Estimates for ideal, clean interfaces

| Formula | Theory | Remark | Result |
|---|---|---|---|
| film of fluorite-type PtIn$_2$ (110) on D03 LaMg$_3$ (111) | estimated r2SCAN+rVV10 | - | separation work 2.34 J/m^2 |
| film of orthorhombic Ag$_3$Sn (001) on orthorhombic LaOS (110) | estimated r2SCAN+rVV10 | this method failed a lab check: work of separation | separation work 0.71 J/m^2 |
| film of A15 Nb$_3$Au (110) on MgCu2-type HfMo$_2$ (110) | estimated r2SCAN+rVV10 | - | separation work 5.72 J/m^2 |
| film of L12 PaIr$_3$ (110) on tetragonal Pt$_2$Si (101) | estimated r2SCAN+rVV10 | - | separation work 3.45 J/m^2 |
| Au(001) on PbF2(111) (fluorite structure) | estimated r2SCAN+rVV10 | this method failed a lab check: a work of adhesion's change between two substrates | ideal work of separation (W$_{sep}$) 0.61 J/m^2 |
| film of face-centered cubic Rh (110) on cubic ScB$_{12}$ (110) | estimated r2SCAN+rVV10 | - | separation work 5.12 J/m^2 |
| film of TaN (10-10) [P-62m] on monoclinic LuTaO$_4$ (010) | estimated r2SCAN+rVV10 | this method failed a lab check: work of separation | separation work 1.96 J/m^2 |
| film of CsCl-type TiTc (100) on inverse perovskite Ti$_3$AlN (100) | estimated r2SCAN+rVV10 | - | separation work 4.7 J/m^2 |
| film of cubic ZrRh$_3$ (100) on cubic Ir (111) | estimated r2SCAN+rVV10 | - | separation work 5.07 J/m^2 |
| Cmcm CaAg(010) on P42/mnm IrO2(101) | estimated r2SCAN+rVV10 | - | separation work 2.54 J/m^2 |
| film of β-Co (111) on orthorhombic AlInN$_2$ (110) [wurtzite (10-10)] | estimated r2SCAN+rVV10 | this method failed a lab check: work of separation | separation work 2.08 J/m^2 |
| film of cubic LaPt$_2$ (110) on hexagonal ScB$_2$ (0001) | estimated r2SCAN+rVV10 | - | separation work 4.1 J/m^2 |
| film of orthorhombic Pt$_3$Ge$_2$ (101) on trigonal Pr$_2$O$_3$ (0001) | estimated r2SCAN+rVV10 | this method failed a lab check: work of separation | separation work 1.3 J/m^2 |
| interface between AgMg (110) and rock salt-type KBr (001) | estimated r2SCAN+rVV10 | this method failed a lab check: a work of adhesion's change between two substrates | ideal work of separation (W$_{sep}$) 0.35 J/m^2 |
| C2/c Cu6Sn5(100) on I-43d Sc4C3(110) | estimated r2SCAN+rVV10 | this method failed a lab check: work of separation | separation work 2.4 J/m^2 |
| interface between Pb (111) and scheelite-type BaWO$_4$ (101) | estimated r2SCAN+rVV10 | this method failed a lab check: a work of adhesion's change between two substrates | ideal work of separation (W$_{sep}$) 0.38 J/m^2 |
| P-3m1 Sc2C(10-10) on I4/mmm SrGa4(103) | estimated r2SCAN+rVV10 | - | separation work 1.96 J/m^2 |
| film of bcc Cs (111) on cubic ZnTe (111)A | estimated r2SCAN+rVV10 | this method failed a lab check: work of separation | separation work 1.16 J/m^2 |
| film of hexagonal MoP (0001) on tetragonal MgH$_2$ (100) | estimated r2SCAN+rVV10 | this method failed a lab check: work of separation | separation work 2.32 J/m^2 |
| R3m MoS2(0001) on Pm-3m KZnF3(110) | estimated r2SCAN+rVV10 | - | separation work 0.25 J/m^2 |
| film of tetragonal Ta$_2$Se (001) on cubic AlP (100) | estimated r2SCAN+rVV10 | this method failed a lab check: work of separation | separation work 0.39 J/m^2 |
| P63/mcm Ta5N6(0001) on Pm-3m PrB6(111) | estimated r2SCAN+rVV10 | - | separation work 2.2 J/m^2 |
| I-42d CuAlSe2(101) on I-42d ZnCN2(110) | estimated r2SCAN+rVV10 | - | separation work 1.23 J/m^2 |
| film of cubic Rb$_2$S (110) on tetragonal SnO$_2$ (110) | estimated r2SCAN+rVV10 | - | separation work 0.84 J/m^2 |